Machine-learning estimates, not calculations

Q: What does surrogate r2SCAN+rVV10 give for F-43m TaRuSb(110) on Fm-3m RbH(110)?
A: The work of separation is 1.49 J/m².

Task: estimate the surrogate r2SCAN+rVV10 result for a cubic TiN (100)/rhombohedral RbTmO2 (0001) stack (remark: this method failed a lab check: work of separation).
Answer: work of separation 0.28 J/m²

Task: estimate the surrogate r2SCAN+rVV10 result for Pnnm RuSb2(110) on Pnma SrZnO2(001).
Answer: work of separation 0.85 J/m²

Task: estimate the surrogate r2SCAN+rVV10 result for a hexagonal AuSn (10-11)/bcc W (100) stack.
Answer: work of separation 3.74 J/m²

Q: What does surrogate r2SCAN+rVV10 give for a cubic NdB6 (111)/A15 Nb3Au (110) stack?
A: The work of separation is 3.28 J/m².

Q: What does surrogate r2SCAN+rVV10 give for a fcc Ac (111)/L21 Co2FeAl (110) stack?
A: The work of separation is 2.75 J/m².

Task: estimate the surrogate r2SCAN+rVV10 result for Pm-3m HoTl(111) on I4/mcm Ir3Si(101).
Answer: work of separation 3.89 J/m²

Task: estimate the surrogate r2SCAN+rVV10 result for a B27-TiB (101)/orthorhombic Nb2C (201) stack.
Answer: work of separation 6.52 J/m²

Task: estimate the surrogate r2SCAN+rVV10 result for an orthorhombic ScGe2 (010)/cubic LiBr (100) stack (remark: this method failed a lab check: work of separation).
Answer: work of separation 0.93 J/m²

Q: What does surrogate r2SCAN+rVV10 give for a cubic RbCl (100)/cubic LiBr (110) stack?
A: The work of separation is 0.25 J/m².

Q: What does surrogate r2SCAN+rVV10 give for a hexagonal Y5Ge3 (0001)/cubic FeNi3 (111) stack?
A: The work of separation is 2.98 J/m².

Q: What does surrogate r2SCAN+rVV10 give for a trigonal Ta2C (10-10)/trigonal La2O2Se (01-11) stack (remark: this method failed a lab check: work of separation)?
A: The work of separation is 1.87 J/m².